# Approximate values from a learned model for real and hypothetical materials

Calculations on Ag6Ru9Pt13 (C2221) with ML-r²SCAN yield an average interband ε₂ between 800 and 2500 nm of 89.
With ML-r²SCAN, we obtain for Ba2Ca6SiP (Pnma) an average interband ε₂ between 800 and 2500 nm of 17.
With ML-r²SCAN, we obtain for Sr<sub>2</sub>CuAu<sub>6</sub>Si (R-3m, #166) an average interband ε₂ between 800 and 2500 nm of 30.
With ML-r²SCAN, we obtain for CuSiAg<sub>3</sub>Pt (Fd-3m, #227) an average interband ε₂ between 800 and 2500 nm of 38.
With ML-r2SCAN+rVV10, we obtain for InSi<sub>2</sub>Te (C2/m, #12) an average interband ε₂ between 800 and 2500 nm of 6.
With ML-r²SCAN, we obtain for CAs<sub>4</sub>Ge<sub>3</sub> (P4/mmm, #123) an average interband ε₂ between 800 and 2500 nm of 34.
Calculations on LaFeGaSi2 (I4mm) with ML-r²SCAN yield an average interband ε₂ between 800 and 2500 nm of 37.
With ML-r²SCAN, we obtain for YNi<sub>5</sub>Co<sub>3</sub> (Cmcm, #63) an average interband ε₂ between 800 and 2500 nm of 53.
With ML-r²SCAN, we obtain for Al<sub>2</sub>Zn<sub>2</sub>In<sub>2</sub>Ag (Pm, #6) an average interband ε₂ between 800 and 2500 nm of 72.
With ML-r²SCAN, we obtain for YPtAuZn (F-43m, #216) an average interband ε₂ between 800 and 2500 nm of 38.
With ML-r²SCAN, we obtain for Ca<sub>2</sub>Ga<sub>2</sub>Sn<sub>3</sub> (C2/m, #12) an average interband ε₂ between 800 and 2500 nm of 36.
With ML-r²SCAN, we obtain for Li<sub>6</sub>AgBr<sub>8</sub> (Fm-3m, #225) an average interband ε₂ between 800 and 2500 nm of 1.